Estimated by a model fitted to DFT

ML-HSE06 run on theta-Al2O3, complex of C occupying one Al site and Na on the Al sublattice at nearest-neighbour separation (remark: shallow levels aren't counted) finished: transition level above valence band (0/-1) = 1.43 eV